Approximate values from a learned model for materials that may not exist (not first-principles results)

Ti₆MgGa [I4/mmm, #139] / ML-DFT (r2SCAN) / B0: 100 GPa
CdGa20P20S [P3] / ML-hybrid DFT (HSE06) / high-frequency dielectric constant ε∞: 8.8
Sr₂BiGeS₅ [Cmc2₁, #36] / ML-hybrid DFT (HSE06) / estimated band gap Eg: 0.00 eV
InSbS₄ [Cm, #8] / ML-hybrid DFT (HSE06) / estimated band gap Eg: 1.28 eV
1L-MoSe₂ contacted by palladium ditelluride / ML-r2SCAN+rVV10 / unrelaxed work of separation W_sep: 0.29 J/m^2
Mg in Ni at 450 K / ML-DFT (r2SCAN) / Gibbs free energy of grain boundary segregation: -0.59 eV
amorphous Se₀.₃₄Ge₀.₂₂Si₀.₂Te₀.₂S₀.₀₄ / an ML model of a learned potential / density (d): 3.98 g/cm³
ZnIn [P4/mmm, #123] / ML-DFT (r2SCAN) / bulk resistivity at room temperature: 7.0 micro-ohm cm
ScGe₂O₆ [P2₁/c, #14], Ge–Sc antisite pair, charge: 0 / ML-DFT (r2SCAN) / ΔE for site exchange of a nearby atom pair: 1.40 eV
LiGdSi₂N₄ [I-4, #82] / ML-hybrid DFT (HSE06) / estimated band gap Eg: 4.48 eV
RbTl₃Sn₄S₆ [P-1, #2] / ML-DFT (r2SCAN) / r2SCAN-calculated ε_inf: 8.5
Al3Ga3Ni16O10 [I4/mmm] / ML-DFT (r2SCAN) / modulus of rigidity: 73 GPa